At the ML-DFT (r2SCAN) level, amorphous SiO2/HfO2 with a mixed-oxide dipole layer (75% Ca, 25% B) (remark: a learned potential made the glass; this method failed a lab check; the HfO2 is largely crystalline) shows a threshold voltage shift of -0.719 V. At the ML-DFT (r2SCAN) level, an AgTiIO6(0001) slab (P312) shows an IP of 5.94 eV. At the ML-r2SCAN+rVV10 level, YAu4P2F (P1) shows an enthalpy of formation of -0.94 eV/atom. At the ML model of a dielectric-dependent hybrid+SOC level, CaTiO3/Ba0.5Sr0.5TiO3 on NdGaO3(001) (remark: this method failed a lab check) shows a conduction band discontinuity ΔE_c (positive if higher in the second layer) of -0.32 eV. At the ML-DFT (r2SCAN) level, a film of Ni4B3 on Si(100), with H segregation shows an areal energy density of the interface of 0.80 J m⁻². At the ML-r2SCAN+U level, Sr7Mg7GaNi7F45 (I-4) shows an estimated bandgap of 5.20 eV. According to ML-DFT (r2SCAN), BiCuNiSe3 (P2_12_12_1) has a Tr(κ_L)/3 of the isotopically pure material at 300 K (BTE, r2SCAN functional) of 1.46 W/(m·K). At the ML-DFT (r2SCAN) level, a Bi3AuO6(100) slab (Cmc2_1) shows an IP of 5.36 eV.